Neural-network predictions for materials that may not exist (not calculations):

Q: What does ML-r²SCAN with HSE06's shift give for non-crystalline Nb–Ti–Hf–O (16.5 at.% Nb, 9.2 at.% Ti, 4.9 at.% Hf and 69.4 at.% O) (remark: a learned potential made the glass; this method failed a lab check)?
A: The estimated band gap energy by the Tauc method is 4.15 eV.

Q: What does ML-r²SCAN with HSE06 band edges give for a holmium substitutional on calcium (Ho_Ca) in baghdadite (Ca₃ZrSi₂O₉) (Δμ at the growth limit of lowest defect ΔH_f) (remark: further charges may be stable)?
A: The formation energy for E_F in the middle of the band gap is -0.94 eV.

Q: What does ML-r²SCAN+rVV10 with HSE06 band edges give for InS (100) on Ba₂PdF₆ (100)?
A: The VBM of the film relative to the substrate is 1.54 eV.

Task: estimate the ML-r²SCAN+rVV10 result for ZnAl₄P₄S (R3m).
Answer: shear modulus G 47.9 GPa

Q: What does ML-HSE06 + spin-orbit coupling give for the In₀.₅₆₂₅Al₀.₄₃₇₅As/Al₀.₅Ga₀.₅As₀.₇₅Sb₀.₂₅ heterojunction grown on InP(001) (remark: this method failed a lab check)?
A: The CBM of the second layer relative to the first layer is 0.36 eV.

Task: estimate the ML-DFT-r2SCAN result for the (112) surface of Sr2RuO5 (P4/mmm).
Answer: WF 4.63 eV

Q: What does ML-DFT-r2SCAN give for non-crystalline Zn–Ge–In–Sn–O (15.5 at.% Zn, 9.9 at.% Ge, 7.6 at.% In, 6.8 at.% Sn and 60.2 at.% O) (remark: a learned potential made the glass)?
A: The static dielectric constant is 13.0.

Task: estimate the ML-r²SCAN with HSE06 band edges result for the Si (110)/MoPt₂Si₃ interface, with interfacial Zn (remark: this method failed a lab check).
Answer: E_c − E_F at the interface 0.65 eV

Q: What does ML-DFT-r2SCAN give for Eu₂Sc₅Ta₇CdO₂₉ (P4̄m2)?
A: The electron effective mass is 19.9 m₀.

Q: What does ML-DFT-HSE06 give for interstitial S in Zn4Te3S (R3m) (remark: further charges may be stable)?
A: The (0/+) defect level above the top of the valence band is 0.01 eV.

Q: What does ML-r²SCAN+rVV10 give for TlGdP₂O₆ (P2₁)?
A: The lattice contribution to the thermal conductivity at 300 K (directional average, single isotope per element, r2SCAN + BTE) is 1.09 W/mK.

Task: estimate the ML-DFT-HSE06 result for the (100) Bi₃ScO₆ surface (F222) (from the bulk band edges).
Answer: ionization potential 5.39 eV